Output of a DFT surrogate for known or invented materials (not first-principles results).

According to ML-r2SCAN with HSE06 band edges, CdS(000$\bar{1}$) covered by Nb$_3$Ge (remark: this method failed a lab check) has a barrier height Φ$_{Bn}$ of 0.50 eV.
According to ML-r2SCAN+rVV10, 3C-Ag(110)/B1 HoAs(100) (remark: this method failed a lab check) has an ideal work of separation (W$_{sep}$) of 1.36 J m-2.
According to ML-r2SCAN+rVV10, rhombohedral Bi$_2$Te$_2$S(0001)/orthorhombic Nb$_2$B$_3$(010) (remark: this method failed a lab check) has an ideal work of separation (W$_{sep}$) of 2.08 J m-2.
At the ML-r2SCAN+U level, HfNi$_2$O$_4$ (space group #141) shows a conduction-band effective mass of 1.20 m_0.
According to ML-r²SCAN, Zn$_5$Au$_3$La (space group #176) has a free-carrier plasma frequency of 4.17 eV.
According to ML-GGA-PBEsol, La$_2$Sb$_2$Cl$_2$O (space group #115) has a bulk modulus K of 57 GPa.
At the ML-r2SCAN+rVV10 with HSE06 band edges level, a vacancy on the Pd sublattice in Pd$_3$K$_2$Se$_4$ (space group #70) (at the chemical potential limit most favorable to the defect) (remark: further charges may be stable) shows a formation energy (E$_F$ = E$_g$/2) of 1.18 eV.
At the ML-r²SCAN level, Nb$_2$Sr$_2$O$_7$ (space group #74) shows a static ε$_r$ of 105.